Machine-learning estimates, not calculations

Formula, Theory, Remark, Work of separation W_sep [J/m2]
C2/c Cu6Sn5(110) on P4/mmm MnPd(001), ML-predicted r²SCAN+rVV10, -, 2.78
Pm-3m YMg(110) on Pnma YCuS2(100), ML-predicted r²SCAN+rVV10, this method failed a lab check: work of separation, 1.29
film of P3_221 SiO2(10-11) on Pm-3m SrZrO3(110), ML-predicted r²SCAN+rVV10, -, 2.37
film of P6_3/mmc Mg(0001) on F-43m GaSb(111)A, ML-predicted r²SCAN+rVV10, this method failed a lab check: work of separation, 0.95
film of Fm-3m PmPo(100) on P6/mmm YCu5(0001), ML-predicted r²SCAN+rVV10, -, 1.86
film of Fm-3m TiC(100) on Fm-3m HoN(100), ML-predicted r²SCAN+rVV10, this method failed a lab check: work of separation, 1.27
film of Fm-3m KI(110) on P2/c MgWO4(010), ML-predicted r²SCAN+rVV10, -, 0.31
film of C2/m Nb2Se(100) on Im-3m W(110), ML-predicted r²SCAN+rVV10, -, 3.23
film of Cmcm ScGe(010) on P6_3/mcm Ti5Si3(0001), ML-predicted r²SCAN+rVV10, -, 2.41
film of P6_3/mmc Tc(10-11) on Pm-3m VRh3(110), ML-predicted r²SCAN+rVV10, -, 5.27
film of P-3m1 Ag2F(10-10) on Pnma PtSi(100), ML-predicted r²SCAN+rVV10, -, 2.8
P4/mmm CuAu(101) on R-3c ZnCO3(10-14), ML-predicted r²SCAN+rVV10, this method failed a lab check: work of separation, 0.76
film of P6/mmm ScB2(0001) on P6_3/mmc Ti2GaC(0001), ML-predicted r²SCAN+rVV10, -, 8.99
P63/mmc Co(0001) on Pnma CoB(210), ML-predicted r²SCAN+rVV10, -, 4.27
film of Fm-3m Cs2SnCl6(110) on I-42m Cu2ZnSiTe4(110), ML-predicted r²SCAN+rVV10, -, 0.2
film of F-43m CdSe(110) on P6_222 CrSi2(10-10), ML-predicted r²SCAN+rVV10, -, 1.59
P6222 NbGe2(0001) on P63/mmc Na3P(10-10), ML-predicted r²SCAN+rVV10, this method failed a lab check: work of separation, 1.07
film of P6_3/mmc Cd(10-11) on I-42d AgInSe2(101), ML-predicted r²SCAN+rVV10, this method failed a lab check: work of separation, 0.87
film of P4/nmm HfSiS(001) on R-3 BaSnF6(10-10), ML-predicted r²SCAN+rVV10, this method failed a lab check: work of separation, 0.77
P63/mmc Ti2AlN(0001) on Pnma MoGe2(100), ML-predicted r²SCAN+rVV10, -, 4.22
Pm-3m HoHg(111) on Fm-3m Li2S(111), ML-predicted r²SCAN+rVV10, this method failed a lab check: work of separation, 0.92
film of P6_3/mmc Ta2GaC(0001) on R-3m KPrTe2(0001), ML-predicted r²SCAN+rVV10, this method failed a lab check: work of separation, 0.6
film of P6/mmm NbAu2(11-20) on Im-3m Mo(110), ML-predicted r²SCAN+rVV10, -, 4.85
film of P6/mmm YGa2(11-20) on P6_3/mcm Sc5Ge3(0001), ML-predicted r²SCAN+rVV10, -, 2.49